Machine-learning estimates, not calculations

ML-predicted r2SCAN+rVV10 predicts that CoSn₂(101) [I4/mcm]/Cu₂CdSiSe₄(010) [Pmn2₁] (remark: this method failed a lab check: work of separation) has a work per unit area to separate the interface into two free surfaces of 0.68 J/m^2.
ML-predicted r2SCAN+rVV10 predicts that I41md TaAs(103) on Cmcm Pd3Te2(021) has a work per unit area to separate the interface into two free surfaces of 1.87 J/m^2.
ML-predicted r2SCAN+rVV10 predicts that the CaTiO₃(001) (orthorhombic perovskite structure)–AgMg(110) interface (remark: this method failed a lab check: a work of adhesion's change between two substrates) has a reversible work per unit area to separate the interface into two free surfaces of 1.09 J/m^2.
ML-predicted r2SCAN+rVV10 gives PtCoO₂(011̄2) [R3̄m]/TaB(001) [Cmcm] a work per unit area to separate the interface into two free surfaces of 3.55 J/m^2.
ML-predicted r2SCAN+rVV10 predicts that Th(110) [Fm3̄m]/YF₃(101) [Pnma] (remark: this method failed a lab check: work of separation) has a work per unit area to separate the interface into two free surfaces of 0.85 J/m^2.
ML-predicted r2SCAN+rVV10 predicts that Ta₃B₂(110) [P4/mbm]/ScNi₂(111) [Fd3̄m] has a work per unit area to separate the interface into two free surfaces of 4.75 J/m^2.
ML-predicted r2SCAN+rVV10 predicts that Fd-3m LaPt2(111) on P6/mmm YCu5(10-10) has a work per unit area to separate the interface into two free surfaces of 2.74 J/m^2.
ML-predicted r2SCAN+rVV10 predicts that the Mo-terminated Mo₂B(001) (CuAl2 structure)–Sc(0001) interface (remark: this method has passed no lab check, and failed one on pairs that react) has a reversible work per unit area to separate the interface into two free surfaces of 4.15 J/m^2.
ML-predicted r2SCAN+rVV10 gives PmPo(100) [Fm3̄m]/PbSe(111) [Fm3̄m] (remark: this method failed a lab check: work of separation) a work per unit area to separate the interface into two free surfaces of 0.81 J/m^2.
ML-predicted r2SCAN+rVV10 gives Sr₃P₄(110) [Fdd2]/Ge(100) [Fd3̄m] a work per unit area to separate the interface into two free surfaces of 1.26 J/m^2.
ML-predicted r2SCAN+rVV10 predicts that Ta₂Ni(110) [I4/mcm]/TaS₂(0001) [P6₃/mmc] has a work per unit area to separate the interface into two free surfaces of 3.06 J/m^2.
ML-predicted r2SCAN+rVV10 gives Ga(001) [Cmce]/ZnGeO₃(0001) [R3̄] (remark: this method failed a lab check: work of separation) a work per unit area to separate the interface into two free surfaces of 0.83 J/m^2.